Learned estimates of DFT results.

Compound; Symmetry; Functional; Result
NdCoB2Rh; Fddd; ML-r2SCAN meta-GGA; free-carrier plasma frequency 3.46 eV
Ca2SnSr2; P-1; ML-r2SCAN meta-GGA; free-carrier plasma frequency 1.60 eV
FeN2Se2; C2/m; ML-r2SCAN+rVV10; free-carrier plasma frequency 1.69 eV
BaZn13; Pm-3n; ML-r2SCAN meta-GGA; Drude plasma frequency calculated with r2SCAN 3.71 eV
Ge3Sr3Zn; C2/m; ML-r2SCAN meta-GGA; free-carrier plasma frequency 1.22 eV
AuCuHf2; P1; ML-r2SCAN meta-GGA; free-carrier plasma frequency 2.89 eV
Ca12Sc3MnBi3; C2/m; ML-r2SCAN meta-GGA; free-carrier plasma frequency 1.28 eV
Ho3Mn; R-3m; ML-r2SCAN meta-GGA; free-carrier plasma frequency 1.88 eV
Ba7Ga4; P-6m2; ML-r2SCAN meta-GGA; free-carrier plasma frequency 1.32 eV
GaMoTaTi; P4mm; ML-r2SCAN meta-GGA; free-carrier plasma frequency 2.97 eV
BaMn2NdO5; P4/mmm; ML-r2SCAN+U; free-carrier plasma frequency 2.36 eV
Bi3Sb3Y10; P-62m; ML-r2SCAN+rVV10; free-carrier plasma frequency 2.44 eV
CoSc6Zn5; Immm; ML-r2SCAN meta-GGA; free-carrier plasma frequency 3.39 eV
Au3La2Pd2; C2/m; ML-r2SCAN meta-GGA; free-carrier plasma frequency 3.66 eV
Cr4FeGa3Ru3SiTi4; Pmmn; ML-r2SCAN meta-GGA; free-carrier plasma frequency 1.98 eV
Y5NiSe4; I4/mmm; ML-r2SCAN meta-GGA; free-carrier plasma frequency 2.99 eV
Ir4Si3; Pnma; ML-r2SCAN meta-GGA; free-carrier plasma frequency 2.75 eV
Mg2Pd9Y; P4/mmm; ML-r2SCAN meta-GGA; free-carrier plasma frequency 4.24 eV
Cu3Ru2Zn4; C2/m; ML-r2SCAN meta-GGA; free-carrier plasma frequency 4.00 eV
V2AlC (vanadium aluminium carbide); P63/mmc; ML-r2SCAN meta-GGA; Drude plasma frequency calculated with r2SCAN 4.05 eV
Al3RhSc2; Pmm2; ML-r2SCAN meta-GGA; free-carrier plasma frequency 4.17 eV
Ca2La14NiPd7Y16; P-3m1; ML-r2SCAN meta-GGA; free-carrier plasma frequency 1.71 eV
Ta7Co6; R-3m; ML-r2SCAN meta-GGA; free-carrier plasma frequency 2.25 eV
Ag12In3Mg; P4/mmm; ML-r2SCAN meta-GGA; free-carrier plasma frequency 7.68 eV